InGaAs (87.5% In)–Zn0.1875Cd0.8125Se0.5625Te0.4375 heterointerface, (110) orientation, at the in-plane lattice constant of Hg0.0625Cd0.9375Se
functional: ML-HSE06 + SOC
remark: this method failed a lab check
conduction band step from In0.875Ga0.125As to Zn0.1875Cd0.8125Se0.5625Te0.4375: 0.7 eV

InGaAs (87.5% In)–InGaSb (50% In) heterointerface, (001) orientation, at the in-plane lattice constant of InAs0.875Sb0.125
functional: ML-HSE06 + SOC
remark: this method failed a lab check
conduction band step from In0.875Ga0.125As to In0.5Ga0.5Sb: 0.8 eV

Al0.25Ga0.75As0.3125P0.6875–InP heterointerface, (001) orientation, at the in-plane lattice constant of InP
functional: ML-HSE06 + SOC
remark: this method failed a lab check
conduction band step from Al0.25Ga0.75As0.3125P0.6875 to InP: -0.2 eV

AlAsSb (75% Sb)–GaAsSb (93.75% Sb) heterointerface, (001) orientation, at the in-plane lattice constant of GaAs
functional: ML-HSE06 + SOC
remark: this method failed a lab check
conduction band step from AlAs0.25Sb0.75 to GaAs0.0625Sb0.9375: 0.2 eV

InAlP (87.5% In)–Hg0.1875Zn0.4375Mg0.375Se heterointerface, (110) orientation, at the in-plane lattice constant of MgS0.1875Se0.8125
functional: ML-HSE06 + SOC
remark: this method failed a lab check
conduction band step from In0.875Al0.125P to Hg0.1875Zn0.4375Mg0.375Se: -0.1 eV

SiGe (96.875% Ge)–SiGe (84.375% Ge) heterointerface, (001) orientation, at the in-plane lattice constant of Ge
functional: ML-HSE06 + SOC
remark: this method failed a lab check
conduction band step from Si0.03125Ge0.96875 to Si0.15625Ge0.84375: 0.0 eV

GeSn (3.125% Sn)–Al0.875Ga0.125As0.6875Sb0.3125 heterointerface, (110) orientation, at the in-plane lattice constant of InP
functional: ML-HSE06 + SOC
remark: this method failed a lab check
conduction band step from Ge0.96875Sn0.03125 to Al0.875Ga0.125As0.6875Sb0.3125: 0.8 eV

AlGaSb (93.75% Al)–AlAsSb (75% Sb) heterointerface, (001) orientation, at the in-plane lattice constant of InP
functional: ML-HSE06 + SOC
remark: this method failed a lab check
conduction band step from Al0.9375Ga0.0625Sb to AlAs0.25Sb0.75: 0.0 eV

GaAs–AlAsSb (18.75% Sb) heterointerface, (001) orientation, at the in-plane lattice constant of In0.25Ga0.75As
functional: ML-HSE06 + SOC
remark: this method failed a lab check
conduction band step from GaAs to AlAs0.8125Sb0.1875: 0.3 eV

GaAs/Al0.1875Ga0.8125As0.9375Sb0.0625 on GaP0.75Sb0.25(110)
functional: ML-HSE06 + SOC
remark: this method failed a lab check
conduction band step from GaAs to Al0.1875Ga0.8125As0.9375Sb0.0625: 0.1 eV

ZnTe/CdS0.4375Se0.1875Te0.375 on InP(001)
functional: ML-HSE06 + SOC
remark: this method failed a lab check
conduction band step from ZnTe to CdS0.4375Se0.1875Te0.375: -1.3 eV

GaAsSb (62.5% Sb)–Al0.125Ga0.875As0.8125Sb0.1875 heterointerface, (001) orientation, at the in-plane lattice constant of In0.5625Ga0.4375P
functional: ML-HSE06 + SOC
remark: this method failed a lab check
conduction band step from GaAs0.375Sb0.625 to Al0.125Ga0.875As0.8125Sb0.1875: -0.1 eV